## BeO (0001)A (P6_3mc)/Sr3SiO5 (110) (P4/ncc) interface
ML-r²SCAN+rVV10 with HSE06 band edges results
valence offset (film less substrate): -2.4 eV